monolayer Sb2Te3 on TaC(100) / ML-r2SCAN+rVV10 / ideal work of separation (unrelaxed) 0.75 J/m²
WSi2N4 monolayer on a ZrC (100) electrode / ML-r2SCAN+rVV10 / ideal work of separation (unrelaxed) 0.38 J/m²
h-BN monolayer on a ZrC (100) electrode / ML-r2SCAN+rVV10 / ideal work of separation (unrelaxed) 0.36 J/m²
MoSe2 monolayer on a HfN (100) electrode / ML-r2SCAN+rVV10 / ideal work of separation (unrelaxed) 1.35 J/m²
monolayer BiOI on ZrSiTe / ML-r2SCAN+rVV10 / ideal work of separation (unrelaxed) 0.22 J/m²
GeS monolayer on a Ru (10-11) electrode / ML-r2SCAN+rVV10 / ideal work of separation (unrelaxed) 3.54 J/m²
BiOI monolayer on a Sn (100) electrode / ML-r2SCAN+rVV10 / ideal work of separation (unrelaxed) 0.30 J/m²
HfS2 monolayer on a Rh (111) electrode / ML-r2SCAN+rVV10 / ideal work of separation (unrelaxed) 1.64 J/m²
MoSi2N4 monolayer on a NbS2 electrode / ML-r2SCAN+rVV10 / ideal work of separation (unrelaxed) 0.32 J/m²
BiOCl monolayer on a ZrN (100) electrode / ML-r2SCAN+rVV10 / ideal work of separation (unrelaxed) 0.99 J/m²
monolayer MoSe2 on Pt(111) / ML-r2SCAN+rVV10 / ideal work of separation (unrelaxed) 1.09 J/m²
PtSe2 monolayer on a Ru (11-20) electrode / ML-r2SCAN+rVV10 / ideal work of separation (unrelaxed) 3.88 J/m²
PdS2 monolayer on a Td-MoTe2 electrode / ML-r2SCAN+rVV10 / ideal work of separation (unrelaxed) 0.28 J/m²
SnSe2 monolayer on an Ir (111) electrode / ML-r2SCAN+rVV10 / ideal work of separation (unrelaxed) 2.80 J/m²
InSe monolayer on a Sc (0001) electrode / ML-r2SCAN+rVV10 / ideal work of separation (unrelaxed) 5.61 J/m²
monolayer WSi2N4 on Ni(111) / ML-r2SCAN+rVV10 / ideal work of separation (unrelaxed) 0.51 J/m²
Bi2Se3 monolayer on a NiTe2 electrode / ML-r2SCAN+rVV10 / ideal work of separation (unrelaxed) 0.29 J/m²
monolayer InSe on Sb(0001) / ML-r2SCAN+rVV10 / ideal work of separation (unrelaxed) 0.23 J/m²
BiOBr monolayer on a Cu (111) electrode / ML-r2SCAN+rVV10 / ideal work of separation (unrelaxed) 0.43 J/m²
HfS2 monolayer on a Cd (10-10) electrode / ML-r2SCAN+rVV10 / ideal work of separation (unrelaxed) 0.45 J/m²
GaTe monolayer on a W (100) electrode / ML-r2SCAN+rVV10 / ideal work of separation (unrelaxed) 3.92 J/m²
PbI2 monolayer on a Pt (110) electrode / ML-r2SCAN+rVV10 / ideal work of separation (unrelaxed) 1.36 J/m²
MoSi2N4 monolayer on a Td-MoTe2 electrode / ML-r2SCAN+rVV10 / ideal work of separation (unrelaxed) 0.27 J/m²
monolayer InSe on HfTe2 / ML-r2SCAN+rVV10 / ideal work of separation (unrelaxed) 0.26 J/m²
monolayer InSe on TiN(100) / ML-r2SCAN+rVV10 / ideal work of separation (unrelaxed) 0.60 J/m²
GeS monolayer on a 1T-TaS2 electrode / ML-r2SCAN+rVV10 / ideal work of separation (unrelaxed) 0.33 J/m²
monolayer SnS on RuO2(110) / ML-r2SCAN+rVV10 / ideal work of separation (unrelaxed) 1.90 J/m²
PtS2 monolayer on a Ru (0001) electrode / ML-r2SCAN+rVV10 / ideal work of separation (unrelaxed) 2.04 J/m²
monolayer PtTe2 on Pt3Sn(111) / ML-r2SCAN+rVV10 / ideal work of separation (unrelaxed) 1.41 J/m²
GeSe monolayer on a TiTe2 electrode / ML-r2SCAN+rVV10 / ideal work of separation (unrelaxed) 0.33 J/m²
ZrS3 monolayer on a VN (100) electrode / ML-r2SCAN+rVV10 / ideal work of separation (unrelaxed) 0.71 J/m²
MoSSe monolayer (S side down) on an Al (100) electrode / ML-r2SCAN+rVV10 / ideal work of separation (unrelaxed) 0.49 J/m²